Compound	Space group	Case	Theory	Remark	Result
Fm-3m NbN(100) on P212121 BaSnO3(001)	-	-	ML-r2SCAN+rVV10 with HSE06 band edges	this method failed a lab check	φBn -0.17 eV
I-42d ZnSiAs2(101) on P2/c ScNbO4(11-1)	-	-	ML-r2SCAN+rVV10	this method failed a lab check	work of interfacial separation 0.56 J/m2
monoclinic HfSe3 (hafnium triselenide)	P21/m	B_Se	ML-DD-RSH-CAM	further charges may be stable	trap level Et − Ev (0/-) 0.66 eV
CsTe4	P21/c	-	ML-r2SCAN+rVV10	-	estimated E_gap 0.63 eV
orthorhombic Si3O4	C222	-	ML-HSE06	-	estimated E_gap 2.97 eV
Ag3Ca on amorphous HfSiO4	-	-	ML-r²SCAN	a learned potential made the glass; this method failed a lab check	Φm,eff 3.70 eV
tetragonal BaRu2As2	I4/mmm	-	ML-r²SCAN	-	ρ(300 K) 30.0 μΩ cm
orthorhombic GdNiAl4	Cmcm	(100) surface	ML-r²SCAN	-	surface energy per unit area 1.51 J/m2
amorphous GaN/1L WS2 interface	-	-	ML-r2SCAN with hybrid band edges	a learned potential made the glass; this method failed a lab check	ΔEc (barrier for electrons) 0.26 eV
monoclinic SrCuNiF6	C2	-	ML-HSE06	-	ion-clamped dielectric constant 2.16
amorphous Y0.6Zr0.4O1.7/GaN interface	-	-	ML-r2SCAN with hybrid band edges	a learned potential made the glass; this method failed a lab check	ΔEc (barrier for electrons) 1.48 eV
triclinic Hf3ThO8	P-1	V_O migration, ion charge: -2, path: the easiest	ML-r2SCAN on a learned potential's paths	-	activation energy for migration 0.64 eV
rhombohedral Cs4ZnBi2	R-3m	-	ML-r2SCAN+rVV10	-	E_form -0.50 eV per atom
amorphous Nb54Ta46 oxynitride with 39% N	-	-	ML-r2SCAN with HSE06's shift	a learned potential made the glass; this method failed a lab check	estimated optical band gap (Tauc) 3.14 eV
Na3NdBr6	R-3	-	ML-r2SCAN+rVV10	-	effective mass of a hole (m*h) 4.2 m₀
monoclinic VCr3Sn2MoN3	Pm	-	ML-r²SCAN	-	E_form -0.44 eV per atom
Cd(0001) in contact with sinoite-structured Si2N2O(110)	-	-	ML-r2SCAN+rVV10 with HSE06 band edges	-	φBn 4.12 eV
monoclinic ReO2F3 (rhenium dioxide trifluoride)	P21/c	-	ML-r2SCAN+rVV10	-	effective mass of a hole (m*h) 17.9 m₀
monoclinic La7Bi3O10Br10	Pm	-	ML-r²SCAN	-	high-frequency dielectric constant ε∞ (r2SCAN) 4.47
TeSeBr	P-1	-	ML-r2SCAN+rVV10	-	estimated E_gap 0.39 eV
tetragonal KHF2 (potassium hydrogen fluoride)	I4/mcm	S_F	ML-HSE06	further charges may be stable	trap level Et − Ev (+/0) 4.18 eV
orthorhombic CsEr2Cu3Se5	Cmcm	-	ML-r²SCAN	-	direction-averaged coefficient of linear thermal expansion (CLTE) at 300 K 17.9 10⁻⁶/K
cubic GaAl3Sb4	P-43m	Mg_Ga	an ML model of the study of a defect (r2SCAN+rVV10, against HSE06's band edges, with one trapped carrier's self-interaction removed)	further charges may be stable	defect formation energy (DFE) with EF at the center of the band gap, under defect-favoring growth conditions 0.38 eV
NaLaAuBi	C2/m	(131) surface	ML-r2SCAN+rVV10	-	ionization potential (IP) 3.55 eV
monoclinic TiGe9O20	C2/m	Ge–Ti exchange defect, charge: 0	ML-r²SCAN	-	antisite pair formation energy (nearby sites) -0.15 eV
amorphous SiO2/HfO2 with an oxide layer of 75% Al and 25% P	-	-	ML-r²SCAN	a learned potential made the glass; this method failed a lab check; the HfO2 is largely crystalline	ΔVt 0.055 V
Zn0.3125Cd0.6875Se/In0.625Al0.375As heterojunction (substrate: InP(001))	-	-	ML-HSE06 + SOC	this method failed a lab check	electron barrier from the first layer into the second layer 0.26 eV
a-Ga25.7Ta13.3O39.7N21.4	-	-	ML-r²SCAN	a learned potential made the glass	ΔEf -1.89 eV per atom
Be(0001) in contact with rock salt-structured NbC(001)	-	-	ML-r2SCAN+rVV10	this method failed a lab check	work of separation (WoS) 2.06 J/m2
trigonal Tc2SeS3	P3m1	V_S	ML-DD-RSH-CAM	further charges may be stable	trap level Et − Ev (0/-) 0.79 eV
amorphous Al2O3 with a crystalline Pt3Hf overlayer	-	-	ML-r²SCAN	a learned potential made the glass	unrelaxed W_sep 2.54 J/m2
trigonal Mn11N2Bi6	P-3m1	-	ML-r²SCAN	-	shear modulus G 23.0 GPa